Machine-learning estimates, not calculations

According to surrogate HSE06 hybrid DFT, the nitrogen-tungsten pair (Nᵢ–W(Hf)) in ordered Hf₀.₅Zr₀.₅O₂ (space group Pc, monoclinic) (ordered alloy) (remark: shallow levels aren't counted) has a transition level above valence band (-1/-2) of 4.85 eV.
At the ML-estimated HSE06 hybrid DFT level, O on Zn's site next to Te on O's site in wurtzite ZnO (space group P63mc) (remark: shallow levels aren't counted) shows a transition level below conduction band (+2/+1) of 1.68 eV.